A fitted model's guesses for possibly hypothetical materials

Task: estimate the ML-DFT-HSE06 result for ErBiMo$_2$O$_9$ [Pnma] (remark: 4f levels left out).
Answer: predicted energy band gap 4.40 eV

Q: What does ML-DFT-HSE06 give for MgNi$_4$As$_2$ [P4$_2$/mnm]?
A: The predicted energy band gap is 0.00 eV.

Task: estimate the ML-DFT-HSE06 result for CuZnSc2GaO6 [P2/m].
Answer: predicted energy band gap 3.08 eV

Task: estimate the ML-G0W0 with spin-orbit coupling result for Tl$_4$Ce$_3$NpS$_8$ [R-3m].
Answer: predicted energy band gap 1.94 eV

Task: estimate the ML-DFT-HSE06 result for V$_2$Cd$_3$P [Fd-3m].
Answer: predicted energy band gap 0.00 eV

Task: estimate the ML-DFT-HSE06 result for CaMnSn$_4$I$_{12}$ [Pmma].
Answer: predicted energy band gap 2.53 eV

Task: estimate the ML-DFT-HSE06 result for NaGaF$_4$ [P1].
Answer: predicted energy band gap 7.73 eV

Q: What does ML-DFT-HSE06 give for Mg$_3$MnZnO$_5$ [P2$_1$/m]?
A: The predicted energy band gap is 3.36 eV.

Q: What does ML-DFT-HSE06 give for Tl2Ga2Zr3O10 [I4/mmm]?
A: The predicted energy band gap is 3.71 eV.

Task: estimate the ML-DFT-HSE06 result for Li$_3$Hg$_3$AsP$_2$Cl$_{18}$ [R3m].
Answer: predicted energy band gap 3.25 eV

Q: What does ML-DFT-HSE06 give for In$_3$SbSe$_3$ [I4$_1$32]?
A: The predicted energy band gap is 0.63 eV.

Q: What does ML-DFT-HSE06 give for In$_2$WO$_6$ [P2/c]?
A: The predicted energy band gap is 4.15 eV.